Estimated by a model fitted to DFT

Crystal & System & Functional & Result \\
\hline
baddeleyite-type HfO2 & single Na interstitial paired with Be substituting for Hf at nearest-neighbour distance & surrogate HSE06 & reaction energy gain for Be_Hf(0) + Na_i(+1) → Be_Hf–Na_i(+1) 1.25 eV \\
4H-SiC & nearest-neighbour configuration of the Si_C substitutional defect and one Li atom in an interstitial position & surrogate HSE06 & neutral complex dissociation energy 0.36 eV \\